# Machine-learning estimates for materials that may not exist (not first-principles results)

We ran ML-r2SCAN+D3 on amorphous Ge27Ga4As4S32Te33 (remark: a learned potential made the glass) and found that its formation energy is -0.13 eV/atom. We ran ML-r2SCAN meta-GGA on amorphous Al63Mg22Ti10Si5 oxide (remark: a learned potential made the glass) and found that its formation energy is -3.07 eV/atom. When amorphous Al2O3-La2O3-TiO2 (molar ratio 42.1:33.3:24.6) is calculated with ML-r2SCAN meta-GGA (remark: a learned potential made the glass), the formation energy is -3.36 eV/atom. When amorphous Sb19Ga5Te76 is calculated with ML-r2SCAN+D3 (remark: a learned potential made the glass), the formation energy is 0.00 eV/atom. We ran ML-r2SCAN meta-GGA on amorphous Al2O3-SiO2-SrO-MgO (molar ratio 28.2:34.6:29.5:7.7) (remark: a learned potential made the glass) and found that its formation energy is -3.14 eV/atom. We ran ML-r2SCAN meta-GGA on amorphous La2O3-SiO2-Al2O3 (molar ratio 31:59.2:9.9) (remark: a learned potential made the glass) and found that its formation energy is -3.36 eV/atom. When amorphous La2O3-Al2O3-Ta2O5 (molar ratio 48:36:16) is calculated with ML-r2SCAN meta-GGA (remark: a learned potential made the glass), the formation energy is -3.40 eV/atom. We ran ML-r2SCAN+D3 on amorphous Te78Si19Se3 (remark: a learned potential made the glass) and found that its formation energy is 0.04 eV/atom. We ran ML-r2SCAN meta-GGA on amorphous Si58Al33Y9 oxide (remark: a learned potential made the glass) and found that its formation energy is -3.05 eV/atom. We ran ML-r2SCAN+D3 on amorphous S56As37Se7 (remark: a learned potential made the glass) and found that its formation energy is -0.04 eV/atom. We ran ML-r2SCAN meta-GGA on amorphous Si63Y37 oxynitride with 35% N (remark: a learned potential made the glass) and found that its formation energy is -2.55 eV/atom. We ran ML-r2SCAN meta-GGA on amorphous Si65La28Ti7 oxynitride with 40% N (remark: a learned potential made the glass) and found that its formation energy is -2.39 eV/atom. When amorphous Si48La42Al10 oxynitride with 21% N is calculated with ML-r2SCAN meta-GGA (remark: a learned potential made the glass), the formation energy is -2.90 eV/atom. We ran ML-r2SCAN meta-GGA on amorphous Si65Ti35 oxide (remark: a learned potential made the glass) and found that its formation energy is -2.94 eV/atom. We ran ML-r2SCAN meta-GGA on amorphous Si0.48Al0.38Sc0.14O1.49N0.17 (remark: a learned potential made the glass) and found that its formation energy is -2.88 eV/atom. When amorphous As41Ge26Se23Te10 is calculated with ML-r2SCAN+D3 (remark: a learned potential made the glass), the formation energy is 0.02 eV/atom. When amorphous Mg64Si36 oxynitride with 33% N is calculated with ML-r2SCAN meta-GGA (remark: a learned potential made the glass), the formation energy is -2.26 eV/atom. We ran ML-r2SCAN+D3 on amorphous S50Ge20Si15Sb15 (remark: a learned potential made the glass) and found that its formation energy is -0.33 eV/atom. When amorphous Sb60Se16As14Ge10 is calculated with ML-r2SCAN+D3 (remark: a learned potential made the glass), the formation energy is -0.01 eV/atom. We ran ML-r2SCAN meta-GGA on amorphous Y0.47Si0.46Al0.07O1.44N0.2 (remark: a learned potential made the glass) and found that its formation energy is -3.13 eV/atom. We ran ML-r2SCAN meta-GGA on amorphous SiO2-Y2O3 (molar ratio 93:7) (remark: a learned potential made the glass) and found that its formation energy is -3.01 eV/atom. We ran ML-r2SCAN+D3 on amorphous Sb21As7Se72 (remark: a learned potential made the glass) and found that its formation energy is -0.05 eV/atom. We ran ML-r2SCAN meta-GGA on amorphous Si0.65Ta0.27Sc0.08O1.58N0.35 (remark: a learned potential made the glass) and found that its formation energy is -2.57 eV/atom. When amorphous Sb18Ga9S56Se17 is calculated with ML-r2SCAN+D3 (remark: a learned potential made the glass), the formation energy is -0.17 eV/atom.